AlGeO3 [P-31m] by ML-r2SCAN meta-GGA -> predicted hydrostatic deformation potential of the gap (dE_g/dlnV) -9.73 eV
Nb2Bi4O3F9 [Pc] by ML-r2SCAN+U -> predicted hydrostatic deformation potential of the gap (dE_g/dlnV) 0.46 eV
TlIrF5 [C2/c] by ML-r2SCAN meta-GGA -> predicted hydrostatic deformation potential of the gap (dE_g/dlnV) 0.45 eV
Ca2HgF6 [P-1] by ML-r2SCAN meta-GGA -> predicted hydrostatic deformation potential of the gap (dE_g/dlnV) -1.87 eV
Y3Nb2N5Se2 [I4/mmm] by ML-r2SCAN meta-GGA -> predicted hydrostatic deformation potential of the gap (dE_g/dlnV) 1.27 eV
Ag3WO3F3 [R3] by ML-r2SCAN meta-GGA -> predicted hydrostatic deformation potential of the gap (dE_g/dlnV) 0.91 eV
SnP2O6 [P2/m] by ML-r2SCAN meta-GGA -> predicted hydrostatic deformation potential of the gap (dE_g/dlnV) 0.81 eV
Ho2Se3 [P2_1/m] by ML-r2SCAN meta-GGA (remark: 4f levels left out) -> predicted hydrostatic deformation potential of the gap (dE_g/dlnV) 3.31 eV
DyZrMnBi2N3O5 [Pnma] by ML-r2SCAN+U (remark: 4f levels left out) -> predicted hydrostatic deformation potential of the gap (dE_g/dlnV) 3.73 eV
MnGaO3 [P-1] by ML-r2SCAN+U -> predicted hydrostatic deformation potential of the gap (dE_g/dlnV) 1.07 eV
Ta4Os2Pb4O19 [P-3m1] by ML-r2SCAN meta-GGA -> predicted hydrostatic deformation potential of the gap (dE_g/dlnV) 1.09 eV
Cr2B4IrRuO12 [P-1] by ML-r2SCAN+U -> predicted hydrostatic deformation potential of the gap (dE_g/dlnV) -1.17 eV